Estimates, from a fitted model

Each compound, then its ML-estimated Debye temperature [K]
Ca2P5Pt6 244
WNd2LiO6 387
MgPRuAs2 355
Dy0.9Y0.1Au2Al2 (P4/nmm, no. 129) 239
Ir3Re7 429
Rh5Zr3 295
Nb7P3 423
Pd2GaCa 236